Neural-network predictions for known or invented materials:

* C4H14Cl12O2 [Pca21]: ML-r2SCAN r2SCAN band gap before spin-orbit correction 3.94 eV
* K6OBr4 [R-3c]: ML-r2SCAN r2SCAN band gap before spin-orbit correction 2.35 eV
* Ca2NBr [R-3m]: ML-r2SCAN r2SCAN band gap before spin-orbit correction 2.75 eV
* Ag2AlBiSe4 [I-4]: ML-r2SCAN r2SCAN band gap before spin-orbit correction 1.08 eV
* Sr3ZnAl4O10 [Pca21]: ML-r2SCAN r2SCAN band gap before spin-orbit correction 4.22 eV
* Sr6Sn2Ge [P-62m]: ML-r2SCAN r2SCAN band gap before spin-orbit correction 0.18 eV
* Rb8TiMo6O24 [C2/m]: ML-r2SCAN r2SCAN band gap before spin-orbit correction 4.08 eV
* Ba2ScGaSe5 [Cmc21]: ML-r2SCAN r2SCAN band gap before spin-orbit correction 1.51 eV